{"compound": "K2CoSiO4", "space_group": "I-4", "method": "ML-r²SCAN+U", "ΔHf [eV atom⁻¹]": -2.29}